largely disordered Sc<sub>3</sub>Ni on top of a-HfO<sub>2</sub>, with 2 O/nm² at the interface was studied in ML-DFT-r2SCAN (remark: a learned potential made the glass), where its W<sub>sep</sub> (unrelaxed) equals 4.3 J/m².

Within ML-DFT-r2SCAN, CdRh on top of a-HfO<sub>2</sub> (remark: a learned potential made the glass) is found to have a W<sub>sep</sub> (unrelaxed) of 0.9 J/m².